The following values are all machine-learning estimates of the named functional's results, rather than calculations or measurements. Some random noise has been added.

If you need the association energy (neutral pair from neutral constituents, > 0 is attractive) for the complex formed by a germanium vacancy defect and a zirconium atom occupying a silicon lattice site (VGe–ZrSi) in zinc-blende Si0.5Ge0.5 (alloy with ordered site occupancy), surrogate HSE gives 3.0 eV.
Estimated stepwise interstitial binding energy for an interstitial zinc atom added to a monovacancy with four S substituted in its first shell in diamond cubic Si (Fd-3m) (remark: all defects neutral) (surrogate HSE): 1.1 eV.
Question: For the vacancy-centred AsBi2V cluster in Ge (germanium), what is the total complex binding energy (summed formation energies of the neutral constituents minus that of the neutral cluster) in surrogate HSE? Answer: 5.1 eV.
With exchange and correlation described by surrogate HSE, the binding energy (positive if they attract) (between neutral defects) for the (Sn_Si + Pd_Ge) complex in zinc-blende SiGe (#216, an ordered alloy) is about 0.35 eV.
Surrogate HSE puts the capture energy (drop in energy on adding one neutral interstitial to the neutral cluster) for a single aluminum interstitial trapped by the dopant-decorated vacancy Sn4V in diamond cubic Si (Fd-3m, No. 227) at about 2.6 eV.
For the (Y_Ge–W_i) defect complex in zinc-blende SiGe (F-43m, compositionally ordered alloy), the surrogate HSE pairing energy (neutral pair from neutral constituents, energy released on pairing) is 2.33 eV.
Based on surrogate HSE, the binding energy (positive if they attract) (between neutral defects) for hydrogen at an interstitial site paired with chromium at an interstitial site in silicon is estimated at 1.6 eV.
Using surrogate HSE, we find that the association energy (positive = bound) for neutral pair from neutral constituents for the Mg_Ge–Be_Si complex in zinc blende Si0.5Ge0.5 (modeled as an ordered alloy) is 0.97 eV.
For La on Ge's site next to interstitial Co in zinc-blende SiGe (F-43m, an ordered alloy), we find the surrogate HSE pair binding energy for neutral pair from neutral constituents (> 0 is attractive) to be about 2.53 eV.
In surrogate HSE, the interstitial trapping energy associated with an extra vanadium atom between lattice sites added to a vacancy with one Ga on neighbouring lattice sites in α-germanium (remark: all defects neutral) is about 2.87 eV.
The surrogate HSE attachment energy (one extra neutral interstitial joining a neutral cluster, positive if bound) for interstitial sodium attached to the Ge2V cluster in diamond cubic Si (Fd-3m) is 2.6 eV.
If surrogate HSE is used for the Si2Sn2V cluster in Ge (remark: all defects neutral), the resulting total cluster binding energy is 1.0 eV.
With the surrogate HSE functional, the binding energy (positive if they attract) (between neutral defects) for a S interstitial defect neighboring a vanadium interstitial defect in zincblende SiGe (F-43m, No. 216, ordered alloy) works out to about 1.2 eV.
In the surrogate HSE description of the dopant-decorated vacancy S2V in α-germanium after capturing an interstitial lithium atom, the incremental binding energy (separate cluster and interstitial minus the combined complex, all neutral) is about 2.2 eV.
For a hafnium–tantalum defect pair (Hf_i–Ta_Ge) in zinc-blende Si0.5Ge0.5 (atomically ordered alloy), we find the surrogate HSE binding energy of the complex (neutral pair from neutral constituents, isolated defects minus complex) to be 1.45 eV.
For the association energy (neutral defects, energy released on pairing) for a Zr atom occupying a Si lattice site next to a P atom occupying a Si lattice site (Zr_{Si}–P_{Si}) in zincblende SiGe (F-43m, ordered alloy), the surrogate HSE value is 0.62 eV.
